According to ML-hybrid DFT (HSE06), Mg3Ta8V12Zn2Se40 (P-62m, #189) has an estimated band gap of 0.1 eV. At the ML-r2SCAN+rVV10 with HSE06 band edges level, hexagonal MoP(10-11)/rhombohedral B6O(10-11), fit 2 (remark: this method failed a lab check) shows an n-type Schottky barrier height of 1.3 eV. According to ML-r2SCAN with HSE06 band edges, a tantalum-on-tin substitution in Cu2CdSnSe3S (Cm, #8) (remark: further charges may be stable) has a (+/0) donor level above the valence band of 0.7 eV. At the ML-r2SCAN+rVV10 with HSE06 band edges level, Pm-3m CsCl(110) on R-3m RbLuS2(0001) shows a valence band lineup (CsCl measured from RbLuS2) of -3.0 eV.